Learned estimates of DFT results for materials that may not exist (not calculations):

* PdTeRe [P42/n], neutral Pd vacancy, Pd-rich: ML-r²SCAN E_f 1.31 eV